Rough figures, taken from calculations and perturbed at random

When the Si<sub>Zr</sub>–Al<sub>Zr</sub> pair in monoclinic ZrO<sub>2</sub> in P2<sub>1</sub>/c, #14 is calculated with approximate HSE06 hybrid DFT (remark: the host may rearrange around Al_Zr–Si_Zr(+1)), the transition level above valence band (+1/0) is 0.47 eV.
When the O<sub>N</sub>–C<sub>N</sub> pair in beta-Si<sub>3</sub>N<sub>4</sub> is calculated with approximate HSE06 hybrid DFT (remark: C_N–O_N(-1) has rearranged away from the named sites; the host may rearrange around C_N–O_N(-1)), the transition level above valence band (0/-1) is 4.58 eV.
When a vacancy of O next to interstitial H in cubic Y2O3 in Ia-3 is calculated with approximate HSE06 hybrid DFT (remark: the atom fills the vacancy), the transition level above valence band (+1/-1) is 4.57 eV.
We ran approximate HSE06 hybrid DFT on the Sr<sub>Hf</sub>–Sc<sub>Hf</sub> pair in ferroelectric orthorhombic HfO<sub>2</sub> (remark: the host may rearrange around Sc_Hf–Sr_Hf(+2); the host may rearrange around Sc_Hf–Sr_Hf(+1)) and found that its transition level above valence band (+2/+1) is 0.67 eV.